Estimates, from a fitted model

For each compound: ML-estimated band gap [eV]; ML-estimated shear modulus [GPa]; ML-estimated enthalpy of formation [eV per atom]
Rb2SnHgSb2Se7: 1.58 10.5 -0.61
Sr2BNbO6: 3.74 54 -3.14
Zn1.9Cd1.1P2: 1.06 30.9 -0.30
NdAsH4O6: 5.32 24.8 -1.84
Zr1.22Ta0.78N3.03O0.12: 1.79 108 -1.55
Lu3AlCuSe7: 1.93 29.4 -1.53
Li0.15K0.85F2: 3.03 9.0 -1.98
Ga0.8In0.2P: 2.24 48.6 -0.48
Ge2Sb2SeS4: 1.51 18.0 -0.33
CeCs3Br6: 3.20 6.2 -2.17
TbDyS3 (Pnma): 2.25 37.8 -2.33
Sm2S3O12: 6.88 26.8 -2.40
BiOBr0.34I0.66: 1.82 21.3 -1.07
Hg0.02La0.98Te0.02As0.98: 0.54 38.1 -1.64
Li6Br2.85Cl0.15N: 3.20 18.9 -1.24
TlHg0.9Cr0.1AsS3: 1.85 9.9 -0.29
Pb0.9Sr0.1Se: 0.43 26.1 -0.64
KNbS2O7: 3.73 18.0 -1.98
BeSnO3: 4.53 106 -2.38
Ni0.3Ga1.7O3: 4.13 83 -2.13
Cu0.93Be0.0645Cd2.0855In0.93Se4: 1.15 18.4 -0.60
La0.06Lu2.94Al5O12: 6.60 112 -3.64
SnZr0.85Ti0.15Se3: 0.88 18.2 -1.04
TiS1.7Se0.3: 0.48 27.7 -1.41
La2.7Nd0.3WCl3O6: 3.77 42.6 -3.12
NaSbP1.98As0.02S6: 2.43 10.3 -0.52
Rb2AgVCl6: 2.32 9.7 -1.70
NbCu3Te3S: 1.44 24.0 -0.43
ZnTi0.94Zr0.06N2: 2.39 67 -1.04
Tl2Si2S5: 2.84 9.5 -0.73
FeGe0.92Cr0.08F6: 3.49 25.3 -2.61
Ba3CdSe4: 2.68 20.7 -1.92